Machine-learning estimates, not calculations

Compound, Symmetry, System, Functional, Remark, Result
4H-silicon carbide, -, Ag-Sc pair (Ag_{Si}–Sc_{Si}), estimated HSE06 hybrid DFT, -, E_bind for (Ag_{Si}-Sc_{Si})⁻ formed from Ag_{Si}⁰ + Sc_{Si}⁻ (positive = bound) 0.09 eV
gallium nitride, "P6_3mc, #186", "interstitial Mn diffusion, wurtzite, triply positive", estimated r2SCAN meta-GGA, -, migration barrier 1.38 eV
alpha-alumina, -, F-O pair (F_{O}–O_{i}), ML-HSE06 hybrid DFT, -, E_bind for Fermi level in the middle of the gap (positive = bound) 1.72 eV
monoclinic HfO2, P21/c, Y on Hf's site next to interstitial N, surrogate HSE06 hybrid DFT, shallow levels aren't counted, (2-/4-) charge transition level above the VBM 3.91 eV
quartz (silica), "P3_221, #154", Lu-vacancy pair (Lu_{Si}–Vac_{Si}), ML-HSE06 hybrid DFT, shallow levels aren't counted, (0/-) charge transition level above the VBM 2.18 eV